film of Sn(100) on HfSiO4(101) (zircon type) | ML-r2SCAN+rVV10 (remark: this method failed a lab check) | interfacial cleavage energy 0.8 J/m²
film of Cd(0001) on AlN(11−20) (wurtzite type) | ML-r2SCAN+rVV10 (remark: this method failed a lab check) | interfacial cleavage energy 0.9 J/m²
film of Cd(0001) on TiC(001) (rock salt type) | ML-r2SCAN+rVV10 (remark: this method failed a lab check) | interfacial cleavage energy 1.2 J/m²
film of Au(111) on Al-terminated Ta2AlC(0001) (211 MAX type) | ML-r2SCAN+rVV10 (remark: this method failed a lab check) | interfacial cleavage energy 3.3 J/m²
film of Pb(111) on Si-terminated V3Si(111) (A15 type) | ML-r2SCAN+rVV10 (remark: this method failed a lab check) | interfacial cleavage energy 1.9 J/m²
film of Ir(111) on SrVO3(110) (cubic perovskite type) | ML-r2SCAN+rVV10 (remark: this method failed a lab check) | interfacial cleavage energy 1.3 J/m²
Os(0001) on WC-ended W2C(110) (ζ-Fe2N structure) | ML-r2SCAN+rVV10 (remark: this method failed a lab check) | interfacial cleavage energy 5.0 J/m²
film of Co(0001) on Sc-terminated ScB2(11−21) (aluminium diboride type) | ML-r2SCAN+rVV10 (remark: this method failed a lab check) | interfacial cleavage energy 2.8 J/m²